Estimates, from a fitted model

# ML-estimated bulk modulus [GPa]; ML-estimated volume per atom [Å³]; ML-estimated thermal conductivity [W/(m K)]; ML-estimated enthalpy of formation from the elements [eV/atom]
GeO12Br4 | 26.4 15.23 1.92 -0.21
Nb₂CaP₂O₁₁ | 86 12.95 2.28 -2.85
Rb4Si24 (Cmcm) | 80 20.4 12.7 -0.06
Ta₁.₉₅Nb₀.₀₅CrO₆ | 166 11.58 2.90 -2.83
Co₄HoP₁₂ (Im3̄) | 157 14.03 8.2 -0.58
NaC₁₀ | 103 10.07 88 0.02
Pb₀.₇Sr₀.₃SO₄ | 51 13.41 1.21 -1.81
P₂W₃S₁₁ | 28.3 21.4 17.3 -0.58